Q: What does ML-r²SCAN+rVV10 with HSE06 band edges give for the BaF2 (111)/cubic SrZrO3 (110) heterointerface?
A: The valence band offset ΔE_v (positive if lower in SrZrO3) is -2.97 eV.